Values estimated by a neural network for materials that may not exist (not simulated directly):

[ML-r²SCAN and HSE06] PbCu4TiO(PO4)4 (P4212): static dielectric constant = 12.3